Estimated by a model fitted to DFT

Formula & Theory & Work of separation W$_{sep}$ [J m-2] \\
\hline
film of tetragonal Ba$_{3}$TiS$_{5}$ (001) on tetragonal SnO (001) & ML-estimated r2SCAN+rVV10 & 0.48 \\
film of CrB-type NiB (111) on fcc Al (110) & ML-estimated r2SCAN+rVV10 & 2.27 \\